These calculated values have been blurred a little, so none is exact

formula, space group, case, theory, remark, result
"SiGe, ordered as zinc blende (the real alloy is random)", -, Si vacancy paired with a F atom at an interstitial site, approximate HSE06, v_Si–F_i(+1) can rearrange into a lower defect; v_Si–F_i(0) can rearrange into a lower defect, (+1/0) level measured from the valence band maximum 0.29 eV
4H-SiC, -, silicon antisite on the carbon site adjacent to vanadium at the silicon position, approximate HSE, -, (3+/2+) thermodynamic transition level above the valence band edge 0.44 eV
wurtzite AlN, P63mc, S_N-S_N complex, approximate HSE06, -, transition level for +2/+1 relative to the VBM 4.78 eV
baddeleyite-type HfO2, -, W on Hf's site next to interstitial H, approximate HSE06, -, +3/+2 level relative to the VBM 2.91 eV